Estimates, from a fitted model

For each compound: ML-estimated elastic constant C13 [GPa]; ML-estimated total thermal conductivity [W/(m K)]; ML-estimated Debye temperature θ_D [kelvins]; ML-estimated atomic volume [Å³/atom]
RbLiWO4 = 17 1.57 218 17.92
Ta9CrB8 = 160 35.8 539 11.65
TbZr2B2C = 69 23.0 476 14.70
Rb2Ho2BeSe5 = 21 1.11 199 28.0
YbGaSn5 = 33 22.5 200 25.7
GaSF = 26 4.15 323 17.30
Sr2Ce2CoMo2O12 (space group R-3m, rhombohedral) = 71 1.90 381 12.97
SmAgSi = 65 2.26 333 20.5
SrZn6Ge5O17 = 80 3.12 444 12.12
CaSe2 = 23 2.13 267 25.4
La0.9Rh0.1 = 23 3.05 136 35.3
aluminium monosulfide (AlS) (space group P63/mmc, hexagonal) = 10 12.1 322 21.1
Fe2O2.25Se0.75 = 66 3.12 356 12.54
Fe0.96Cr1.04S3 = 40 3.63 362 17.50
Ca(LiO)2 = 38 12.0 720 10.67
Zr0.4Ti0.6B1.97 = 110 101 1061 9.23